Estimates, from a fitted model

For each compound: ML-estimated fundamental gap [eV]; ML-estimated Debye temperature [K]; ML-estimated thermal expansion coefficient [10⁻⁶/K]
Cs2Te0.75W0.25Br4I2 = 1.7 110 40
cadmium zinc sulfide (Cd0.33Zn0.67S) = 3.1 290 6.6
Cd2TeS = 1.7 180 5.0
sodium ytterbium neodymium selenide (NaYb0.5Nd0.5Se2) = 1.9 220 17
GdV2Ru0.2Bi0.8O8 = 2.3 350 5.8
CsLuO0.2Te1.8 = 2.1 150 20
Tl2Cd(SeO3)2 = 3.9 210 22
scandium indium telluride (ScInTe3) = 0.72 170 13
Ba1.84Sr0.04Ta15O32 = 0.26 400 8
BaLi2GeS3.88Se0.12 = 3.5 300 15
SrTe2P4 (Pnma, No. 62) = 1.3 230 14
dysprosium manganese nickel oxide (Dy2MnNiO6) = 1.6 440 10
Nd4Te3O4 = 1.6 250 13
LaFe(BiO3)2 = 2.0 300 10
BaHo2SnO5 = 3.3 340 10
K2MgSn3WSe10 = 1.6 160 18
Rb1.8K0.2Zn3Se4O12 = 4.8 250 23
Cu1.88Ag0.15Zn1.04Ge0.66Si0.31Se4 = 1.5 260 10
Ba0.8Sr0.2As2B2O7 = 4.5 350 16
mercury zinc selenide (HgZn2Se3) = 1.2 210 6.8
Na2Si2Cd3S8 = 3.2 250 11
ScK(AsSe3)2 = 1.5 170 21
terbium iron cesium bromide (TbFe2Cs6Br15) = 2.1 120 29
CdGaTeAs = 1.1 220 6.8
Zn2B1.8Cr0.2PbO6 = 2.8 350 10
Ga5As3Se3 = 1.6 270 8
rubidium gold iodide (RbAuI4) = 1.3 98 39
CsPbBaO3F = 2.5 210 17
CoAs0.6P0.4O4 = 2.3 430 9
sodium silver dysprosium oxide (Na0.85Ag0.15DyO2) (P21/c, No. 14) = 4.2 380 13
Na3ErSi2O7 = 5.9 480 11
KYbGe0.95Sn0.05S4 (P21, No. 4) = 2.0 220 18